Neural-network predictions for real and hypothetical materials (not calculations).

Compound & Symmetry & Case & Functional & Remark & Result \\
\hline
cubic CsPbCl3(110)/hexagonal CdS(10-10) heterojunction & - & - & ML-r2SCAN+rVV10 with HSE06 band edges & - & valence offset (film less substrate) 0.80 eV \\
As15BiGe4Si4Zn8 & #1 & (-1 2 1) facet & ML-r2SCAN meta-GGA & - & surface energy 0.70 J/m² \\
As3Ga2In & #9 & - & ML-r2SCAN and r2SCAN+rVV10 & - & static permittivity 14.6 \\
WSBr9 & P21/m & - & ML-r2SCAN+U+rVV10 & - & bulk modulus 12.1 GPa \\
CaP2Zn2 & #164 & Zn_Ca defect & ML-DD-RSH-CAM & further charges may be stable & transition level above valence band (0/-1) 1.18 eV \\
La4Rh2S9 & Pnma & - & ML-HSE06 hybrid DFT & - & electronic permittivity 8.7 \\
tetragonal BaHfN2(001)/tetragonal CdSnP2(110) heterojunction & - & - & ML-r2SCAN+rVV10 with HSE06 band edges & - & valence offset (film less substrate) 0.40 eV \\
Mg3CdZn2As4 & P42mc & - & ML-r2SCAN meta-GGA & - & mean lattice thermal conductivity with one isotope of each element at 300 K by the Boltzmann equation in r2SCAN 1.14 W/(m K) \\